# Output of a DFT surrogate for possibly hypothetical materials (not calculations)

With ML-HSE06, we obtain for Ag on Mg's site in AgMgScSe3 [Cm] (remark: further charges may be stable) a transition level above valence band (0/-1) of 0.07 eV.
Calculations on the (0 0 1) facet of K$_6$Zr$_2$Te$_7$ [P-1, triclinic] with ML-RPBE yield an adsorption energy of H by RPBE of 0.92 eV.